Estimated by a model fitted to DFT

monoclinic HfO2, Ba on the Hf sublattice directly beside interstitial O
functional: ML-predicted HSE06
pair binding energy (Ba_Hf(-2) + O_i(-2) → Ba_Hf–O_i(-4)): 0.04 eV